{"compound": "a-B2O3-Y2O3 (molar ratio 86:14)", "method": "ML-r2SCAN+rVV10", "remark": "a learned potential made the glass", "ρ [g/cc]": 2.6}
{"compound": "amorphous Si77Al23 oxynitride with 18% N", "method": "ML-r2SCAN+rVV10", "remark": "a learned potential made the glass", "ρ [g/cc]": 2.5}